# Learned estimates of DFT results for real and hypothetical materials (not calculations)

We ran ML-DFT-r2SCAN on orthorhombic ZrCoSn$_{3}$ [Cmmm, No. 65] and found that its visible light transmission (VLT) through a 10 nm film is 20.5 %.
When PdCu2Zr [P4/mmm] is calculated with ML-DFT-r2SCAN, the visible light transmission (VLT) through a 10 nm film is 21.6 %.